Calculated results with some random noise added

When vacancy-mediated N_O (V_O partner) with charge +1 in hexagonal La2O3 is calculated with approximate r2SCAN, the migration energy (within the (0 0 1) plane) is 0.44 eV.